Task: estimate the ML-DFT (r2SCAN) result for a largely disordered CaOs/a-HfO₂ stack (remark: a learned potential made the glass; this method failed a lab check).
Answer: eWF 3.43 eV

Task: estimate the ML-DFT (r2SCAN) result for Ta3Mo on amorphous ZrO2 (remark: a learned potential made the glass; this method failed a lab check).
Answer: eWF 3.96 eV

Q: What does ML-DFT (r2SCAN) give for a largely disordered NiPt/a-ZrO₂ stack (remark: a learned potential made the glass; this method failed a lab check)?
A: The eWF is 4.87 eV.

Task: estimate the ML-DFT (r2SCAN) result for crystalline PbZr on amorphous Al2O3 with 7 O/nm² between them (remark: a learned potential made the glass; this method failed a lab check).
Answer: eWF 4.34 eV

Q: What does ML-DFT (r2SCAN) give for a crystalline IrLu/a-HfO₂ stack, with 2 O/nm² at the interface (remark: a learned potential made the glass; this method failed a lab check)?
A: The eWF is 3.72 eV.

Task: estimate the ML-DFT (r2SCAN) result for PdRe3 on amorphous ZrO2 (remark: a learned potential made the glass; this method failed a lab check).
Answer: eWF 4.36 eV

Task: estimate the ML-DFT (r2SCAN) result for crystalline Ir3RuC4 on amorphous ZrO2 (remark: a learned potential made the glass; this method failed a lab check).
Answer: eWF 4.51 eV

Task: estimate the ML-DFT (r2SCAN) result for a largely disordered HfPb/a-Al₂O₃ stack (remark: a learned potential made the glass; this method failed a lab check).
Answer: eWF 3.76 eV

Q: What does ML-DFT (r2SCAN) give for largely disordered PtTi on amorphous Al2O3 (remark: a learned potential made the glass; this method failed a lab check)?
A: The eWF is 4.03 eV.

Task: estimate the ML-DFT (r2SCAN) result for an Au₃Al/a-ZrO₂ stack, with 2 O/nm² at the interface (remark: a learned potential made the glass; this method failed a lab check).
Answer: eWF 4.50 eV

Q: What does ML-DFT (r2SCAN) give for a largely disordered Tl/a-HfO₂ stack (remark: a learned potential made the glass; this method failed a lab check)?
A: The eWF is 3.89 eV.

Task: estimate the ML-DFT (r2SCAN) result for a Cu₃Ir/a-ZrO₂ stack (remark: a learned potential made the glass; this method failed a lab check).
Answer: eWF 4.21 eV